Formula; Method; Remark; Effective work function [eV]
GaZr/a-SiO2; ML-DFT-r2SCAN; "a learned potential made the glass; this method failed a lab check"; 4.0